Surrogate-model predictions for possibly hypothetical materials:

| Compound | Symmetry | Theory | Second-order elastic constant C44 [GPa] |
|---|---|---|---|
| AgBaO8W2 | P-1, triclinic | ML-DFT (r2SCAN) | 29.3 |
| Al3Rh | Immm | ML-DFT (r2SCAN) | 78.1 |
| CuPt4Zn2 | C2/m, monoclinic | ML-DFT (r2SCAN) | 78.3 |
| Sr2NiPN | P4/mmm | ML-DFT (r2SCAN) | 33.4 |
| Dy2GeO5 | Pnma, orthorhombic | ML-DFT (r2SCAN) | 87.8 |
| LuMnCu3Sn | P-62m | ML-DFT (r2SCAN) | 49.2 |
| Al2CaMgZn2 | P-3m1, trigonal | ML-DFT (r2SCAN) | 30.4 |
| Sr3CaSb2 | Immm | ML-r2SCAN+rVV10 | 19.2 |